A fitted model's guesses for possibly hypothetical materials

La₆GaIr₅W₆ (space group P2₁/m) / ML-r2SCAN meta-GGA / formation enthalpy: -0.41 eV/atom
Ge(SO4)(SeO3) (space group P-3) / ML-r2SCAN+rVV10 / shear modulus of elasticity: 33.6 GPa
GaAs0.0625Sb0.9375/In0.0625Al0.5Ga0.4375As0.6875Sb0.3125 on AlAs0.375Sb0.625(001) / ML-HSE06 + SOC (remark: this method failed a lab check) / ΔEv (GaAs₀.₀₆₂₅Sb₀.₉₃₇₅ relative to In₀.₀₆₂₅Al₀.₅Ga₀.₄₃₇₅As₀.₆₈₇₅Sb₀.₃₁₂₅): 0.57 eV
MgAl₂SiP₄ (space group I-4) / ML-HSE06 hybrid DFT / estimated band-gap energy: 2.12 eV
KMn(CN)₃ (space group P2₁/c) / ML-HSE06 hybrid DFT / clamped-ion dielectric permittivity ε(∞): 3.44
Y0.5Bi0.5Ga0.25Lu0.75O3/PbTiO3 on KNbO3(001) / an ML model of a dielectric-dependent hybrid + SOC (remark: this method failed a lab check) / ΔEc (PbTiO₃ relative to Y₀.₅Bi₀.₅Ga₀.₂₅Lu₀.₇₅O₃): -1.76 eV
film of I4/mcm V₅Si₃(100) on P-1 Ca₂V₂O₇(001) / ML-r2SCAN+rVV10 with HSE06 band edges (remark: this method failed a lab check) / Ec − EF at the interface: 0.61 eV
LaHoSiO₄Te (space group Pbcm) / ML-r2SCAN meta-GGA / r2SCAN high-frequency relative permittivity: 5.38
KNaCa2Tc2O10 (space group P4/nmm), (112) surface / ML-r2SCAN meta-GGA / E_surf: 0.34 J m⁻²
amorphous Al80B8Si6Li6 oxide / ML-r2SCAN+rVV10 (remark: a learned potential made the glass) / Young's modulus: 139 GPa
La₁₉.₈Si₁₆.₇Ti₂.₃O₄₈.₄N₁₂.₉ glass / ML-r2SCAN meta-GGA (remark: a learned potential made the glass) / estimated bandgap energy with band tails included: 3.01 eV
CaBi₆O₄(AsO₄)₄ (space group P-1) / ML-r2SCAN meta-GGA (remark: without LO-TO splitting) / ω_max(Γ): 850 1/cm